Estimated by a model fitted to DFT

| Crystal | Method | Remark | Result |
|---|---|---|---|
| Fm-3m Ag (111) on an Ibam Ti6Ge5 (110) substrate | surrogate r²SCAN+rVV10 | - | separation work 2.26 J m⁻² |
| Cmcm Zr3AlN (001) on a F-43m AlP (111)B substrate | surrogate r²SCAN+rVV10 | this method failed a lab check: work of separation | separation work 2.4 J m⁻² |
| Pnnm CrB4(100) on F-43m AlP(110) | surrogate r²SCAN+rVV10 | this method failed a lab check: work of separation | separation work 2.74 J m⁻² |
| Pnma MoGe2(001) on P4/mbm Nb3B2(100) | surrogate r²SCAN+rVV10 | - | separation work 6.32 J m⁻² |
| I4/mmm HfH2(112) on P4/mmm CuAu(101) | surrogate r²SCAN+rVV10 | - | separation work 2.51 J m⁻² |
| Fm-3m TaN (100) on a Ccce AuSn4 (010) substrate | surrogate r²SCAN+rVV10 | - | separation work 1.11 J m⁻² |
| P63/mmc Tm (10-10) on a Fm-3m Al (110) substrate | surrogate r²SCAN+rVV10 | - | separation work 2.58 J m⁻² |
| R3m Sb2TeSe2 (0001) on a Fm-3m Cs2GeF6 (111) substrate | surrogate r²SCAN+rVV10 | - | separation work 0.16 J m⁻² |
| I4/mmm In (110) on a P-6m2 ZrTe (11-20) substrate | surrogate r²SCAN+rVV10 | - | separation work 1.35 J m⁻² |
| P21/m TaSe3 (001) on a Pm-3m NbO (110) substrate | surrogate r²SCAN+rVV10 | - | separation work 1.39 J m⁻² |
| Pnnm CrB4(101) on Fm-3m BaO(100) | surrogate r²SCAN+rVV10 | this method failed a lab check: work of separation | separation work 0.92 J m⁻² |
| R-3c Ti2O3(0001) on P63/mmc MoSe2(0001) | surrogate r²SCAN+rVV10 | this method failed a lab check: work of separation | separation work 1.11 J m⁻² |
| Fm-3m KBr (100) on a P-1 HfZrO4 (110) [baddeleyite (110)] substrate | surrogate r²SCAN+rVV10 | - | separation work 0.58 J m⁻² |
| P6/mmm AlB2 (10-12) on a Fm-3m Pd (110) substrate | surrogate r²SCAN+rVV10 | - | separation work 4.56 J m⁻² |
| Fm-3m Al (111) on a Fm-3m SrCl2 (111) substrate | surrogate r²SCAN+rVV10 | this method failed a lab check: work of separation | separation work 0.29 J m⁻² |
| Fm-3m Al (100) on a P-3m1 Sm2O2S (01-11) substrate | surrogate r²SCAN+rVV10 | this method failed a lab check: work of separation | separation work 1 J m⁻² |
| Cmcm ZrTe5(010) on R-3m Sr2NBr(0001) | surrogate r²SCAN+rVV10 | this method failed a lab check: work of separation | separation work 0.42 J m⁻² |
| Pm-3m Ti3AlN (110) on a P4132 Mo3Al2C (110) substrate | surrogate r²SCAN+rVV10 | - | separation work 4.66 J m⁻² |
| I41md NbP(101) on Fm-3m ErSb(100) | surrogate r²SCAN+rVV10 | - | separation work 1.82 J m⁻² |
| Cd (0001)/LaInO3 (010) interface | surrogate r²SCAN+rVV10 | this method failed a lab check: a work of adhesion's change between two substrates | ideal work of separation (W_sep) 1.8 J m⁻² |
| Pnma Ru2Si (001) on a P2/c YTaO4 (001) substrate | surrogate r²SCAN+rVV10 | this method failed a lab check: work of separation | separation work 1.15 J m⁻² |
| Immm Nb3B4(001) on Pnma LaScO3(001) | surrogate r²SCAN+rVV10 | this method failed a lab check: work of separation | separation work 2.44 J m⁻² |
| Fm-3m ScB12(110) on Fm-3m NdTe(100) | surrogate r²SCAN+rVV10 | - | separation work 2.06 J m⁻² |
| I4/mmm VNi3 (101) on a P-3m1 Co2AlSi2 (0001) substrate | surrogate r²SCAN+rVV10 | - | separation work 4.54 J m⁻² |
| P63/mmc Ho (0001) on a Pnma Ir2Si (010) substrate | surrogate r²SCAN+rVV10 | - | separation work 4.37 J m⁻² |
| P-6m2 WN (0001) on an I4/mcm TiSb2 (112) substrate | surrogate r²SCAN+rVV10 | - | separation work 3.87 J m⁻² |
| P63/m Ti3Se4 (10-10) on a P-3m1 Ba3MgNb2O9 (11-20) substrate | surrogate r²SCAN+rVV10 | this method failed a lab check: work of separation | separation work 1.59 J m⁻² |
| R-3m CuGaO2(01-12) on F-43m InP(110) | surrogate r²SCAN+rVV10 | - | separation work 0.64 J m⁻² |
| Au (001)/SrO (001) interface | surrogate r²SCAN+rVV10 | this method failed a lab check: a work of adhesion's change between two substrates | ideal work of separation (W_sep) 0.92 J m⁻² |
| Fm-3m ThN (100) on a Fd-3m Fe3O4 (100) substrate | surrogate r²SCAN+rVV10 | - | separation work 2.93 J m⁻² |
| Fm-3m ZrO2 (110) on a Pnma MoO3 (100) substrate | surrogate r²SCAN+rVV10 | - | separation work 0.66 J m⁻² |
| I4/mmm ZrH2(101) on R-3 MgTiO3(0001) | surrogate r²SCAN+rVV10 | this method failed a lab check: work of separation | separation work 0.83 J m⁻² |